Estimates for ideal, clean interfaces

When NbIr(110) on top of Ni3S2(10-11) is calculated with ML-estimated r2SCAN+rVV10, the ideal work of separation (W_sep) is 3.38 J/m^2.